Predictions of a model fitted to DFT for real and hypothetical materials (not simulated directly):

We ran ML-r2SCAN+rVV10 on a-Si–Te–Se (47 at.% Si, 7 at.% Te and 46 at.% Se) (remark: a learned potential made the glass) and found that its elastic modulus is 26.0 GPa.
When amorphous Cu58Si42 oxynitride with 24% N is calculated with ML-r2SCAN+rVV10 (remark: a learned potential made the glass), the elastic modulus is 86 GPa.